README: all listed values are machine-learned estimates of what the stated method would give and should not be cited as calculations or measurements. Some random noise has been added.

At the ML-estimated HSE06 level, the neutral binding energy (referenced to the two isolated neutral defects, positive if pairing is favoured) for SnO2 (P42/mnm) containing the S interstitial and B at an interstitial site as nearest neighbours is 1.4 eV.
Question: For the 1NN complex of the Au-on-Zr substitution with the Fe interstitial in Hf0.5Zr0.5O2 in hafnia's polar orthorhombic form, with Hf and Zr in alternate (001) planes, what is the complex binding energy (sum of the two neutral formation energies minus that of the neutral pair) in ML-estimated HSE06? Answer: 4.8 eV.
For reference, the ML-estimated HSE06 defect binding energy (pair and separate parts all uncharged, positive means bound) for the S-on-O substitution immediately neighbouring a single Cl atom replacing O in Cu2O is -0.1 eV.
Method: ML-estimated HSE06; property: defect binding energy (pair and separate parts all uncharged, positive means bound); structure: an extra S atom between lattice sites directly beside one Pt atom in place of a host In atom in bixbyite In2O3; value: 1.1 eV.
For a pair of adjacent defects in Si2N2O comprising Ga at a site normally held by N and the Ca_N substitutional defect, ML-estimated HSE06 gives the neutral complex binding energy as 1.89 eV.
We consider S on the As sublattice paired with interstitial C at nearest-neighbour distance in zinc-blende AlAs (remark: all defects neutral), for which the ML-estimated HSE06 defect-defect binding energy is 1.69 eV.
Note that the ML-estimated HSE06 defect binding energy (pair and separate parts all uncharged, positive means bound) for the 1NN complex of a vacant O site with substitutional Sb on the O site in GeO2 (P3121) is 2.03 eV.
